Approximate values: calculated results with some random noise added.

In the case of monolayer HfS2 stacked on monolayer WSi2N4, the electron barrier from the lower sheet into the upper from approximate r2SCAN+rVV10 with HSE06 band edges is about -1.72 eV.
For monolayer LaOBr stacked on monolayer WTeS, the approximate r2SCAN+rVV10 with HSE06 band edges electron barrier from the lower sheet into the upper is about 2.15 eV.
Going by approximate r2SCAN+rVV10 with HSE06 band edges, the electron barrier from the lower sheet into the upper for monolayer phosphorene stacked on monolayer TiNBr (remark: unreliable, as it has next to no gap) should be 1.4 eV.
For monolayer SnSe stacked on monolayer PbI2, the electron barrier from the lower sheet into the upper expected from approximate r2SCAN+rVV10 with HSE06 band edges is 0.84 eV.
The electron barrier from the lower sheet into the upper for PtS2 on PtSSe, according to approximate r2SCAN+rVV10 with HSE06 band edges, is about -0.6 eV.
Our approximate r2SCAN+rVV10 with HSE06 band edges estimate of the electron barrier from the lower sheet into the upper for monolayer PdS2 stacked on monolayer ZrSeS is 0.54 eV.
Approximate r2SCAN+rVV10 with HSE06 band edges predicts the electron barrier from the lower sheet into the upper for monolayer GeH stacked on monolayer BiTeI (remark: unreliable, as it has next to no gap) to be about 1.8 eV.
If you need the electron barrier from the lower sheet into the upper for monolayer ZnPS3 stacked on monolayer InSe, approximate r2SCAN+rVV10 with HSE06 band edges gives about 0.6 eV.
For monolayer PtTeSe stacked on monolayer In2Se3-oct, the electron barrier from the lower sheet into the upper expected from approximate r2SCAN+rVV10 with HSE06 band edges is 0.60 eV.
Going by approximate r2SCAN+rVV10 with HSE06 band edges, the electron barrier from the lower sheet into the upper for monolayer CdBr2 stacked on monolayer WSi2N4 should be about -0.67 eV.
Our approximate r2SCAN+rVV10 with HSE06 band edges estimate of the electron barrier from the lower sheet into the upper for monolayer arsenene stacked on monolayer WSi2N4 is -0.9 eV.
